Estimated by a model fitted to DFT

At the ML-estimated HSE06 level, O at an interstitial site next to one Si atom in place of a host In atom in InGaZnO4 [P2/m] (an ordered alloy) (remark: shallow levels aren't counted) shows a transition level above valence band (+1/-1) of 2.4 eV. At the estimated HSE06 level, the Mg_Zr-V_Zr pair in monoclinic ZrO2 (remark: shallow levels aren't counted) shows a ε(0/-2) above the valence band maximum of 1.63 eV. At the ML-HSE06 level, S on O's site next to interstitial H in polar orthorhombic HfO2 (remark: shallow levels aren't counted) shows a E(+1/-1) − E_VBM of 4 eV. At the ML-predicted HSE06 level, a single Na interstitial immediately neighbouring an interstitial H atom in low quartz (SiO2) (remark: shallow levels aren't counted) shows an energy of the +2/0 transition above the valence band top of 3.68 eV.